Estimated by a model fitted to DFT

crystal; method; remark; result
Fm-3m Ac(100) on Pm-3n Nb3Ge(100); estimated r²SCAN+rVV10; -; ideal work of separation (W_sep) 2.4 J m⁻²
orthorhombic CaAg(001) grown on orthorhombic Sb2Se3(100); estimated r²SCAN+rVV10; this method failed a lab check: work of separation; ideal work of separation (W_sep) 1.41 J m⁻²
tetragonal YB4(110) grown on cubic HfRu(110); estimated r²SCAN+rVV10; -; ideal work of separation (W_sep) 4.02 J m⁻²
cubic PaAs(100) grown on trigonal Ni2In3(01-11); estimated r²SCAN+rVV10; -; ideal work of separation (W_sep) 1.59 J m⁻²
cubic GaP(100) grown on orthorhombic Gd3NbO7(010); estimated r²SCAN+rVV10; -; ideal work of separation (W_sep) 0.96 J m⁻²
Sb(0001) coating on pseudobrookite-type Ta3N5(110); estimated r²SCAN+rVV10; this method failed its lab check; separation work 0.48 J m⁻²
cubic Th(100) grown on tetragonal Ba2SnO4(001); estimated r²SCAN+rVV10; this method failed a lab check: work of separation; ideal work of separation (W_sep) 1.14 J m⁻²
monoclinic Ga2O3(100) grown on tetragonal Tb2O2Te(103); estimated r²SCAN+rVV10; -; ideal work of separation (W_sep) 0.97 J m⁻²